Machine-learning estimates, not calculations

compound	space group	case	theory	remark	result
3C-SiC	F-43m	nearest-neighbor pair of a potassium interstitial and boron on the carbon site	ML-estimated HSE06	shallow levels aren't counted	+1/0 level relative to the VBM 0.29 eV
m-HfO2	-	nearest-neighbor pair of In in place of one Hf atom and a Br atom occupying an O site	ML-HSE06	shallow levels aren't counted	thermodynamic charge transition level (0/-2) from the valence band 5.3 eV
2H-MoS2	-	P_S substitution next to interstitial F	estimated HSE06	shallow levels aren't counted	-1/-2 level below the conduction band minimum 1.01 eV
Al2O3	C2/m	Si_i^-2, θ-phase	ML-estimated r2SCAN	-	hopping barrier for long-range diffusion 0.96 eV
monoclinic ZrO2	-	Cd in place of one Zr atom paired with Nb substituting for Zr	estimated HSE06	-	equilibrium binding energy at the conduction band's bottom -0.25 eV
wurtzite AlN	P63mc	C on Al's site next to Zr on Al's site	surrogate HSE06	-	defect-pair binding energy for C_Al(-1) + Zr_Al(0) → C_Al–Zr_Al(-1) 1.94 eV
BN	F-43m	Cl_N–V_N pair in charge state +3, zinc-blende	ML-predicted r2SCAN	-	migration barrier 6.75 eV
anatase (TiO2)	-	V_O-Cl_i complex	ML-HSE06	-	neutral binding energy 1.31 eV
rutile SnO2	-	Nb occupying one Sn site in the first coordination shell of Ca occupying one Sn site	surrogate HSE06	-	charge-conserving binding energy for Ca_Sn(-2) + Nb_Sn(+1) → Ca_Sn–Nb_Sn(-1) 1.37 eV
rhombohedral perovskite LaAlO3	-	Ge_Al-Cl_i pair	ML-HSE06	shallow levels aren't counted	transition level above valence band (+1/0) 2.97 eV
wurtzite GaN	-	Y on Ga's site next to interstitial F	ML-HSE06	shallow levels aren't counted	ε(+1/0) referenced to the valence band edge 0.62 eV
cubic GaAs	-	Cu_i interstitial beside a Si atom occupying a Ga site	ML-estimated HSE06	-	pair binding energy (Si_Ga(+1) + Cu_i(+1) → Si_Ga–Cu_i(+2)) -0.24 eV
zinc-blende InP	-	Al_In-Cl_i complex	ML-HSE06	shallow levels aren't counted	transition level above valence band (+1/-1) 0.89 eV
Hf0.5Zr0.5O2 in hafnia's polar orthorhombic form, with Hf and Zr in alternate (001) planes	-	1NN complex of the P_Zr substitutional defect with Li at a site normally held by Zr	ML-predicted HSE06	shallow levels aren't counted	thermodynamic 0/-2 level above the valence band 1.62 eV